compound  method  remark  formation energy [eV per atom]
amorphous Rb50Si47Ta3 oxide  ML-DFT (r2SCAN)  a learned potential made the glass  -2.74
a-Sr₀.₅₃La₀.₂₈Si₀.₁₉O₀.₆₆₅N₀.₄₄₃  ML-DFT (r2SCAN)  a learned potential made the glass  -2.21
a-Ga₁₁Ge₈Si₁₅Te₆₆ (at.%)  ML-r²SCAN+D3  a learned potential made the glass  -0.04
a-Ga₁₃Ge₁₅S₇₂ (at.%)  ML-r²SCAN+D3  a learned potential made the glass  -0.29
a-Ta₀.₅₉Sc₀.₄₁O₁.₁₃₄N₀.₆₃₈  ML-DFT (r2SCAN)  a learned potential made the glass  -2.35
a-(SiO₂)₀.₇₃₄(La₂O₃)₀.₁₉₆(Al₂O₃)₀.₀₇  ML-DFT (r2SCAN)  a learned potential made the glass  -3.21
a-Ga₅₃Si₁₂Sb₂₆Te₉ (at.%)  ML-r²SCAN+D3  a learned potential made the glass  -0.19
a-Si₈Sb₂₂Te₁₅Se₅₅ (at.%)  ML-r²SCAN+D3  a learned potential made the glass  -0.17
a-Al₀.₄₉Si₀.₄₄Ta₀.₀₇O₁.₄₃₉N₀.₂₃₄  ML-DFT (r2SCAN)  a learned potential made the glass  -2.70
amorphous S96Ta4 oxide  ML-DFT (r2SCAN)  a learned potential made the glass  -1.97
amorphous Si40V33La27 oxide  ML-DFT (r2SCAN)  a learned potential made the glass  -3.01
a-Te₆₆S₃₄ (at.%)  ML-r²SCAN+D3  a learned potential made the glass  0.10
amorphous La64Te36 oxide  ML-DFT (r2SCAN)  a learned potential made the glass  -2.68
a-(SiO₂)₀.₇₆₅(La₂O₃)₀.₁₃(Y₂O₃)₀.₁₀₅  ML-DFT (r2SCAN)  a learned potential made the glass  -3.25
amorphous Si65Al25Mg10 oxide  ML-DFT (r2SCAN)  a learned potential made the glass  -2.96
a-Ga₉Ge₂₁Te₃₂S₃₈ (at.%)  ML-r²SCAN+D3  a learned potential made the glass  -0.22